- Cr3Ir gate on ZrO2: ML-r²SCAN (remark: a learned potential made the glass; this method failed a lab check) gate electrode EWF 4.25 eV